Source of all values: a machine-learned model estimating the named method's output, not calculations or measurements. Some random noise has been added.

The neutral-state binding energy for a single Mg atom replacing Sc as a nearest neighbour of the O vacancy in bixbyite Sc2O3, according to estimated HSE06, is 3.9 eV.
The estimated HSE06 value of the defect-pair binding energy for Si substituting for Te paired with the Co interstitial at nearest-neighbour distance in ZnTe (remark: all defects neutral) is about 3.0 eV.
For rutile TiO2 containing Zn occupying one Ti site and Ti at an interstitial site as nearest neighbours, estimated HSE06 gives the binding energy (energy released when two neutral defects form a neutral pair) as 4.8 eV.
What does estimated HSE06 give for the defect-pair binding energy of an interstitial Hf atom paired with Li substituting for Si at nearest-neighbour distance in 4H-SiC (remark: all defects neutral)? 8.59 eV.
Entry for the Ta_i defect adjacent to the Li interstitial in rhombohedral LaAlO3: estimated HSE06 pair stabilization energy (energy saved by combining two neutral defects into a neutral complex) = 0.2 eV.
Modelling the 1NN complex of As occupying one Si site with the Hf_i defect in β-Si3N4 (remark: all defects neutral) with estimated HSE06, one finds that the defect-defect binding energy is 1.33 eV.
Estimated HSE06 pairwise binding energy for an extra H atom between lattice sites and Nb at an interstitial site in adjacent positions in the MoS2 (P63/mmc) lattice (remark: all defects neutral): 1.3 eV.
Estimated neutral complex binding energy for the first-neighbour pair formed by Ru occupying one Ga site and the H interstitial in GaP (F-43m) (estimated HSE06): 1.4 eV.
Checked the estimated HSE06 defect-defect binding energy for Si2N2O (Cmc21) with the V_O defect sitting right next to Pt on the N sublattice (remark: all defects neutral) and got about 2.54 eV.
Estimated HSE06 neutral complex binding energy for a defect pair in zinc-blende ZnTe with Sb substituting for Te next to the In_Zn substitutional defect: 2.31 eV.
The pair dissociation energy (energy needed to split the neutral pair into isolated neutral defects) that estimated HSE06 assigns to a single C atom replacing O directly beside the N_O substitutional defect in quartz-type GeO2 is 2.67 eV.
The table lists the estimated HSE06 defect-defect binding energy for the nearest-neighbour pair of a single Pd interstitial and Pd at an interstitial site in GeO2 (P3121) (remark: all defects neutral) as about 2.1 eV.
Based on estimated HSE06, the neutral complex binding energy for one Bi atom in place of a host O atom as a nearest neighbour of C substituting for Zr in monoclinic ZrO2 is estimated at 2.86 eV.
Based on estimated HSE06, the pair binding energy (neutral charge states, negative if unbound) for substitutional Sr on the Be site and an interstitial Ti atom side by side in BeO is estimated at 0.86 eV.
For the binding energy (energy released when two neutral defects form a neutral pair) for an extra Au atom between lattice sites paired with one As atom in place of a host Hf atom at nearest-neighbour distance in HfO2 (P21/c), the estimated HSE06 value is 4.1 eV.
